# Estimates from a network trained on simulations for known or invented materials (not simulated directly)

## RbBiCu2Cl6 (space group R-3)
ML-r²SCAN+rVV10 shifted to the HSE06 gap results
estimated energy difference ΔE (absorption onset minus band gap): 0.173 eV